Output of a DFT surrogate (not simulated directly):

Task: estimate the ML-HSE06 result for C on Sb's site in CsK2Sb in Fm-3m (remark: further charges may be stable).
Answer: E<sub>c</sub> − ε(0/+1) 0.93 eV

Task: estimate the ML-DD-RSH-CAM result for a lithium interstitial in ScLiSe<sub>2</sub> in P2<sub>1</sub>2<sub>1</sub>2<sub>1</sub> (remark: further charges may be stable).
Answer: E<sub>c</sub> − ε(0/+1) 0.06 eV

Task: estimate the ML-r2SCAN with HSE06 band edges result for nitrogen substituting for oxygen in Be<sub>2</sub>P<sub>2</sub>O<sub>7</sub> (beryllium pyrophosphate) in Pnma (remark: further charges may be stable).
Answer: E<sub>c</sub> − ε(0/+1) 7.63 eV

Q: What does ML-r2SCAN+rVV10 with HSE06 band edges give for an oxygen interstitial in PdZrO<sub>4</sub> in C2/m (remark: further charges may be stable)?
A: The E<sub>c</sub> − ε(0/+1) is 1.83 eV.

Task: estimate the ML-HSE06 result for nitrogen substituting for oxygen in SrO (strontium oxide) in Fm-3m (remark: further charges may be stable).
Answer: E<sub>c</sub> − ε(0/+1) 3.67 eV

Task: estimate the ML-r2SCAN with HSE06 band edges result for chlorine substituting for oxygen in Ge(SeO<sub>3</sub>)<sub>2</sub> in P2<sub>1</sub>/c (remark: further charges may be stable).
Answer: E<sub>c</sub> − ε(0/+1) 2.93 eV

Q: What does ML-r2SCAN with HSE06 band edges give for a hydrogen interstitial in ScPdSb in F-43m (remark: further charges may be stable)?
A: The E<sub>c</sub> − ε(0/+1) is 0.31 eV.

Q: What does ML-HSE06 give for zirconium substituting for dysprosium in Dy<sub>2</sub>ZnS<sub>4</sub> in Pnma (remark: further charges may be stable; 4f levels left out)?
A: The E<sub>c</sub> − ε(0/+1) is 0.95 eV.

Q: What does ML-HSE06 give for strontium substituting for silver in AgBiS<sub>2</sub> (silver bismuth sulfide) in R-3m (remark: further charges may be stable)?
A: The E<sub>c</sub> − ε(0/+1) is 0.00 eV.

Task: estimate the ML-r2SCAN with HSE06 band edges result for a vacant oxygen site in ScMoO<sub>4</sub>F in P-1 (remark: further charges may be stable).
Answer: E<sub>c</sub> − ε(0/+1) 0.99 eV

Task: estimate the ML-r2SCAN+rVV10 with HSE06 band edges result for Ra on Cd's site in RaCdSe2 in Pmc21 (remark: further charges may be stable).
Answer: E<sub>c</sub> − ε(0/+1) 1.79 eV

Task: estimate the ML-DD-RSH-CAM result for F on Se's site in SnSe2 in P-3m1 (remark: further charges may be stable).
Answer: E<sub>c</sub> − ε(0/+1) 0.04 eV

Q: What does ML-HSE06 give for Se on F's site in C15H13F in Cc (remark: further charges may be stable)?
A: The E<sub>c</sub> − ε(0/+1) is 3.93 eV.

Task: estimate the ML-DD-RSH-CAM result for dysprosium substituting for cadmium in ordered Cd<sub>0.75</sub>Zn<sub>0.25</sub>Te in I-42m (remark: further charges may be stable; 4f levels left out).
Answer: E<sub>c</sub> − ε(0/+1) 0.02 eV

Q: What does ML-r2SCAN with HSE06 band edges give for a tellurium interstitial in Ca<sub>8</sub>Zn<sub>12</sub>Te<sub>5</sub>O<sub>15</sub> in P4<sub>2</sub>/mbc (remark: further charges may be stable)?
A: The E<sub>c</sub> − ε(0/+1) is 1.68 eV.

Q: What does ML-HSE06 give for silver substituting for zinc in Cu<sub>2</sub>ZnSiS<sub>4</sub> (copper zinc silicon sulfide) in Pmn2<sub>1</sub> (remark: further charges may be stable)?
A: The E<sub>c</sub> − ε(0/+1) is 2.81 eV.

Q: What does ML-HSE06 give for molybdenum substituting for gallium in monoclinic calcium gallate (remark: further charges may be stable)?
A: The E<sub>c</sub> − ε(0/+1) is 0.89 eV.

Q: What does ML-r2SCAN+rVV10 with HSE06 band edges give for magnesium substituting for lithium in LiBaLuS<sub>3</sub> in C2/m (remark: further charges may be stable)?
A: The E<sub>c</sub> − ε(0/+1) is 0.01 eV.

Task: estimate the ML-HSE06 result for a manganese interstitial in Cu<sub>2</sub>Mn<sub>3</sub>Te<sub>4</sub> in Pna2<sub>1</sub> (remark: further charges may be stable).
Answer: E<sub>c</sub> − ε(0/+1) 0.66 eV

Q: What does ML-r2SCAN with HSE06 band edges give for fluorine substituting for oxygen in cubic hafnium pyrovanadate in Pa-3 (remark: further charges may be stable)?
A: The E<sub>c</sub> − ε(0/+1) is 1.08 eV.

Task: estimate the ML-HSE06 result for phosphorus substituting for selenium in In<sub>2</sub>Se<sub>2</sub>S in I4<sub>1</sub>md (remark: further charges may be stable).
Answer: E<sub>c</sub> − ε(0/+1) 1.82 eV

Task: estimate the ML-r2SCAN with HSE06 band edges result for chromium substituting for aluminum in ordered AlSb<sub>0.125</sub>As<sub>0.875</sub> in F-43m (remark: further charges may be stable).
Answer: E<sub>c</sub> − ε(0/+1) 1.35 eV

Q: What does ML-r2SCAN with HSE06 band edges give for ruthenium substituting for samarium in SmOF (samarium oxyfluoride) in R-3m (remark: further charges may be stable; 4f levels left out)?
A: The E<sub>c</sub> − ε(0/+1) is 3.72 eV.

Task: estimate the ML-r2SCAN with HSE06 band edges result for vanadium substituting for copper in Cu<sub>2</sub>Al<sub>2</sub>Se<sub>3</sub>S in C2 (remark: further charges may be stable).
Answer: E<sub>c</sub> − ε(0/+1) 0.62 eV